# Estimates from a network trained on simulations for real and hypothetical materials (not calculations)

With ML-r2SCAN+rVV10, we obtain for amorphous Ge38Sb11Se51 (remark: a learned potential made the glass) a density ρ of 4.9 g/cm3.

With ML-r2SCAN+rVV10, we obtain for amorphous tungsten-tellurium (42 at.% W and 58 at.% Te) (remark: a learned potential made the glass) a density ρ of 8.9 g/cm3.

Calculations on amorphous W41B48Zr11 with ML-r2SCAN (remark: a learned potential made the glass) yield a density ρ of 12.5 g/cm3.

Calculations on amorphous Al27.4Si10.8B3.3O40.4N18.1 with ML-r2SCAN+rVV10 (remark: a learned potential made the glass) yield a density ρ of 2.9 g/cm3.

With ML-r2SCAN, we obtain for amorphous nickel-tantalum-scandium-phosphorus (76 at.% Ni, 6 at.% Ta, 5 at.% Sc and 13 at.% P) (remark: a learned potential made the glass) a density ρ of 8.9 g/cm3.

Calculations on amorphous Si15.7B13.9P5.2O65.2 with ML-r2SCAN+rVV10 (remark: a learned potential made the glass) yield a density ρ of 2.1 g/cm3.

With ML-r2SCAN, we obtain for amorphous zirconium-tantalum-iridium-boron (45 at.% Zr, 23 at.% Ta, 12 at.% Ir and 20 at.% B) (remark: a learned potential made the glass) a density ρ of 10.3 g/cm3.

Calculations on amorphous Fe62Y38 oxide with ML-r2SCAN+rVV10 (remark: a learned potential made the glass) yield a density ρ of 5.2 g/cm3.

Calculations on amorphous Si27.2Zr9.1O45.9N17.8 with ML-r2SCAN+rVV10 (remark: a learned potential made the glass) yield a density ρ of 3.3 g/cm3.

With ML-r2SCAN+rVV10, we obtain for amorphous Si65In35 oxide (remark: a learned potential made the glass) a density ρ of 3.7 g/cm3.

Calculations on amorphous Sc22Zn6.7Hf6.3Si4.3O60.8 with ML-r2SCAN+rVV10 (remark: a learned potential made the glass) yield a density ρ of 5.0 g/cm3.

Calculations on amorphous Ta78La18Zr4 oxide with ML-r2SCAN+rVV10 (remark: a learned potential made the glass) yield a density ρ of 7.4 g/cm3.

With ML-r2SCAN+rVV10, we obtain for amorphous Zn18.7In9.6Mg9.1Al8.2O54.4 (remark: a learned potential made the glass) a density ρ of 5.0 g/cm3.

Calculations on amorphous phosphorus-selenium (35 at.% P and 65 at.% Se) with ML-r2SCAN+rVV10 (remark: a learned potential made the glass) yield a density ρ of 3.7 g/cm3.

With ML-r2SCAN+rVV10, we obtain for amorphous Si46Hf31La23 oxide (remark: a learned potential made the glass) a density ρ of 5.4 g/cm3.

With ML-r2SCAN+rVV10, we obtain for amorphous Hf16.3Ti14.3Zr2.7O66.7 (remark: a learned potential made the glass) a density ρ of 6.9 g/cm3.